tetragonal Hg1 Nb1 O3 in P4$_{1}$2$_{1}$2, No. 92 (temperature: 300) was studied in ML-DFT (r2SCAN), where its directionally averaged lattice thermal conductivity κ$_{l}$ at 300 K for a monoisotopic composition (Peierls–Boltzmann equation, r2SCAN) equals 1.4 W m⁻¹ K⁻¹. tetragonal Cd1 Se2 Zn1 in I$\bar{4}$2d, No. 122 was studied in ML-DFT (r2SCAN), where its directionally averaged lattice thermal conductivity κ$_{l}$ at 300 K for a monoisotopic composition (Peierls–Boltzmann equation, r2SCAN) equals 6 W m⁻¹ K⁻¹. Within ML-DFT (r2SCAN), trigonal As1 Ba1 Nb1 O6 in P312, No. 149 (temp. 300 K) is found to have a lattice thermal conductivity κ$_{pure}$ of isotopically pure material of 4 W m⁻¹ K⁻¹. orthorhombic Cs1 N6 Sc3 Zr2 in Imma, No. 74 (temp. 300 K) was studied in ML-DFT (r2SCAN), where its lattice thermal conductivity κ$_{pure}$ of isotopically pure material equals 7 W m⁻¹ K⁻¹.